Cu₂GeMgTe₄ [I-42m], substitutional Li impurity at the Mg site, in the growth that favours it most
functional: ML-r²SCAN+rVV10 with HSE06 band edges
remark: further charges may be stable
defect formation energy E^f for a mid-gap Fermi level: 0.0 eV

non-crystalline Ga–Sn–Zn–O (20.3 at.% Ga, 13.4 at.% Sn, 4.6 at.% Zn and 61.8 at.% O)
functional: ML-r²SCAN+rVV10
remark: a learned potential made the glass
modulus of elasticity: 124 GPa

ordered ZnSn₀.₅Si₀.₅As₂ [I-4], Sn antisite on the Zn site
functional: ML-DD-RSH-CAM
remark: further charges may be stable
(+1/0) level relative to the valence band maximum: 1.3 eV

interface of In₀.₃₁₂₅Ga₀.₆₈₇₅P with In₀.₂₅Al₀.₇₅P, strained to Ge (110)
functional: ML-HSE06 + spin-orbit coupling
remark: this method failed a lab check
E_c(In₀.₂₅Al₀.₇₅P) - E_c(In₀.₃₁₂₅Ga₀.₆₈₇₅P): -0.2 eV

TaIr₃(110)/ruthenium dioxide (100) junction
functional: ML-r²SCAN+rVV10
remark: this method failed a lab check
work of separation W_sep: 3.6 J/m^2

non-crystalline Ta–Nb–Zr–Si–O (15.6 at.% Ta, 7.4 at.% Nb, 4.4 at.% Zr, 2.1 at.% Si and 70.5 at.% O)
functional: ML-r²SCAN+rVV10
remark: a learned potential made the glass
modulus of elasticity: 86 GPa

interface of Zn₀.₁₈₇₅Mg₀.₈₁₂₅Se₀.₆₈₇₅Te₀.₃₁₂₅ with In₀.₄₃₇₅Al₀.₅Ga₀.₀₆₂₅As₀.₃₇₅P₀.₆₂₅, strained to InAs (001)
functional: ML-HSE06 + spin-orbit coupling
remark: this method failed a lab check
E_c(In₀.₄₃₇₅Al₀.₅Ga₀.₀₆₂₅As₀.₃₇₅P₀.₆₂₅) - E_c(Zn₀.₁₈₇₅Mg₀.₈₁₂₅Se₀.₆₈₇₅Te₀.₃₁₂₅): -0.4 eV

Au₆K₅ [P4/mmm], (001) slab
functional: ML-DFT (r2SCAN)
surface energy per unit area: 0.2 J/m^2

AuIn₂(111)/1L-GeSe junction
functional: ML-r²SCAN+rVV10
unrelaxed work of separation W_sep: 0.6 J/m^2

lithium peroxide (10-10) grown on tetragonal germanium dioxide (100)
functional: ML-r²SCAN+rVV10 with HSE06 band edges
E_v(LiO) - E_v(GeO₂): 3.2 eV

MoRu₃ [I4/mmm]
functional: ML-DFT (r2SCAN)
ρ(300 K): 14 uOhm cm

Cu₄Ge₂NiS₇ [P1]
functional: ML-DFT (r2SCAN)
bulk modulus B_0: 83 GPa

BaInZn₂ [Pnma]
functional: ML-DFT (r2SCAN)
bulk modulus B_0: 39 GPa

InSiTe [R-3m], Br on Te's site
functional: ML-hybrid DFT (HSE06)
remark: further charges may be stable
(+1/0) level relative to the valence band maximum: 0.9 eV

I4/mmm ZrH2(101) on F-43m CuBr(110)
functional: ML-r²SCAN+rVV10
remark: this method failed a lab check
work of separation W_sep: 1.0 J/m^2

ordered Hf₀.₅Zr₁.₅C [P2₁2₁2]
functional: ML-DFT (r2SCAN)
plasma frequency ω_p: 2.5 eV

Fe₃Sn₂Ti₂ [R3m], neutral Sn vacancy, Sn-rich
functional: ML-DFT (r2SCAN)
defect formation energy: 2.4 eV

VNi12PtZn2 [P4/mmm], (101) surface
functional: ML-RPBE
N adsorption energy (RPBE): -0.6 eV

Ac₂IrO₆Sr [C2/m], Ac_Sr + Sr_Ac antisite pair, charge: 0
functional: ML-DFT (r2SCAN)
defect formation energy E_form of a closely spaced antisite pair: 0.3 eV

LaPt₂(110) contact to MgPdF₆(11-20)
functional: ML-r²SCAN+rVV10 with HSE06 band edges
remark: this method failed a lab check
barrier height Φ_Bn: 0.6 eV

Ba₂HgSi [Fm-3m]
functional: ML-DFT (r2SCAN)
modulus of rigidity (G): 21 GPa

ZrGa15Zn4 [P4/mmm]
functional: ML-DFT (r2SCAN)
predicted E_gap: 0.0 eV

double perovskite LiO₆ReSr₂ [I4/m]
functional: ML-DFT (r2SCAN)
static dielectric constant ε_0: 22

Pt₃Sn(111) bonded to tungsten trioxide (010)
functional: ML-r²SCAN+rVV10 with HSE06 band edges
barrier height Φ_Bn: 0.1 eV

antimony(0001) bonded to baddeleyite-type zirconia(−111)
functional: ML-r²SCAN+rVV10 with HSE06 band edges
barrier height Φ_Bn: 1.7 eV

LaMg₂Ni₉ [R-3m], (02-21) slab
functional: ML-RPBE
O adsorption energy (RPBE): -1.3 eV

Ba2VMoO6 [Fm-3m]
functional: ML-PBEsol+U
remark: without LO-TO splitting
top zone-centre optical mode: 701 cm⁻¹

Cu3C on amorphous HfO2
functional: ML-DFT (r2SCAN)
remark: a learned potential made the glass
unrelaxed work of separation: 1.3 J/m^2

non-crystalline Si–B–Sr–O (25.7 at.% Si, 8.1 at.% B, 1.4 at.% Sr and 64.9 at.% O)
functional: ML-r²SCAN+rVV10
remark: a learned potential made the glass
modulus of elasticity: 53 GPa

BaNb₇O₉(001)/bismuth diselenide (100) junction
functional: ML-r²SCAN+rVV10
remark: this method failed a lab check
work of separation W_sep: 1.1 J/m^2

antimony(0001) bonded to PtCoO₂(11−20)
functional: ML-r²SCAN+rVV10
remark: this method failed a lab check
work of separation W_sep: 1.1 J/m^2

CuLa₃Se₇Sn [P6₃]
functional: ML-r²SCAN+rVV10
lattice contribution to the thermal conductivity at room temperature (directional average, single isotope per element, r2SCAN + BTE): 1.3 W/mK